A fitted model's guesses for real and hypothetical materials

ML-r2SCAN+rVV10 run on Sr6Se5S (space group C2/m), T/K = 300 finished: lattice thermal conductivity κ_l in the absence of isotopic disorder = 9 W/(m·K)